Machine-learning estimates, not calculations

estimated r²SCAN+rVV10 run on film of indium (110) on silver (100) finished: work of separation = 1.63 J/m²
estimated r²SCAN+rVV10 run on P63/mmc Er(0001) on Pm-3n Nb3Au(111) finished: work of separation = 3.39 J/m²
estimated r²SCAN+rVV10 run on iridium (111)–hafnium oxide (001) (tetragonal zirconia type) interface (remark: this method failed a lab check: a work of adhesion's change between two substrates) finished: work of separation = 1.46 J/m²
estimated r²SCAN+rVV10 run on film of YbHg (110) on RbErS₂ (0001) (remark: this method failed a lab check: work of separation) finished: work of separation = 0.35 J/m²
estimated r²SCAN+rVV10 run on film of hexagonal zinc sulfide (0001)A [4H polytype] on La₃TaO₇ (110) finished: work of separation = 1.48 J/m²
estimated r²SCAN+rVV10 run on film of trititanium aluminide (0001) on titanium monoboride (101) finished: work of separation = 4.57 J/m²
estimated r²SCAN+rVV10 run on I4/mmm HfH2(112) on R-3 MgPdF6(01-12) (remark: this method failed a lab check: work of separation) finished: work of separation = 5.2 J/m²
estimated r²SCAN+rVV10 run on film of V₆C₅ (0001) on xenon (111) (remark: this method failed a lab check: work of separation) finished: work of separation = 0.24 J/m²
estimated r²SCAN+rVV10 run on P63/mmc Zr(0001) on Cmcm InVO4(010) (remark: this method failed a lab check: work of separation) finished: work of separation = 4.13 J/m²
estimated r²SCAN+rVV10 run on film of ZrRu (110) on tantalum disilicide (101̄0) finished: work of separation = 4.52 J/m²
estimated r²SCAN+rVV10 run on film of Ti₆Ge₅ (011) on Zr₅Al₃C (101̄1) finished: work of separation = 3.27 J/m²
estimated r²SCAN+rVV10 run on film of potassium arsenide (0001) on yttrium phosphate (110) finished: work of separation = 0.67 J/m²
estimated r²SCAN+rVV10 run on film of diplatinum silicide (112) on FeCo (110) finished: work of separation = 4.11 J/m²
estimated r²SCAN+rVV10 run on P6/mmm NbB2(0001) on P63/m PrBr3(10-10) (remark: this method failed a lab check: work of separation) finished: work of separation = 0.89 J/m²
estimated r²SCAN+rVV10 run on film of Zr₅Te₄ (100) on dicopper tin trisulfide (010) (remark: this method failed a lab check: work of separation) finished: work of separation = 1.28 J/m²
estimated r²SCAN+rVV10 run on film of platinum (111) on tin (101) finished: work of separation = 3.27 J/m²